# Learned estimates of DFT results for possibly hypothetical materials

ML-HSE06 run on BaPd(PO4)2 (R-3) finished: electronic permittivity = 3.97